These notes report only estimates from a machine-learned model of what the named methods would give, not calculations or measurements. Some random noise has been added.

Evaluating the pair binding energy (positive if bound) for neutral defects for Se on O's site next to interstitial Zn in hexagonal La2O3 (P-3m1) with ML-estimated HSE06 hybrid DFT gives 0.0 eV.
The ML-estimated r2SCAN meta-GGA prediction for the work of separation after relaxation of the Pt3Sn(111)-on-V-terminated aluminium diboride-structured VB2(0001) interface carrying C impurities at 5.0e14 cm⁻² (remark: not checked against measurements) is 3.0 J/m².
The ML-estimated HSE06 hybrid DFT binding energy (positive if they attract) (between neutral defects) for the niobium–silicon complex (NbSn–SiO) in α-tin(II) oxide (#129) is about 0.7 eV.
For the segregation energy (dopant energy at the best interface site minus that inside the semiconductor) of Ni at an interstitial site at the interface of Ge(001) with an overlayer of V (remark: an idealized interface), ML-estimated r2SCAN meta-GGA yields about -1.1 eV.
Within the ML-estimated HSE06 hybrid DFT approximation, the binding energy (positive if they attract) (between neutral defects) for a vacancy of Ge next to interstitial Nb in zinc-blende SiGe (F-43m, an ordered alloy) takes the value 2.6 eV.
ML-estimated HSE06 hybrid DFT E_bind for neutral defects (positive = bound) for Na on Al's site next to Se on O's site in α-Al2O3 (R-3c): about 0.9 eV.
Applied to the complex formed when interstitial Nb joins the vacancy-centred C2V cluster in elemental silicon-I (remark: all defects neutral), ML-estimated HSE06 hybrid DFT gives the stepwise interstitial binding energy as about 4.37 eV.
The ML-estimated HSE06 hybrid DFT data give the binding energy of the added interstitial for diamond-cubic Ge (Fd-3m) containing the Mn interstitial attached to a vacancy with four As on neighbouring lattice sites (remark: all defects neutral) as 3.1 eV.
Next is Ag incorporated on the Si sublattice paired with Sc incorporated on the Ge sublattice (Ag_Si–Sc_Ge) in zincblende SiGe (an ordered alloy), where ML-estimated HSE06 hybrid DFT puts the binding energy E_b for neutral pair from neutral constituents (positive means attraction) at 1.64 eV.
The E_bind for neutral pair from neutral constituents (energy released on pairing) that ML-estimated HSE06 hybrid DFT assigns to the Ca–Sb complex (CaSi–SbC) in 3C-SiC (F-43m) is about 2.0 eV.
Our ML-estimated r2SCAN+rVV10 estimate of the impurity-modified work of separation for an overlayer of Zn(0001) on rhombohedral trifluoride-structured AlF3(11-20) with 4.3 atoms/nm² of P at the buried interface (remark: this method failed a lab check: a work of adhesion's change between two substrates) is about 0.29 J/m².
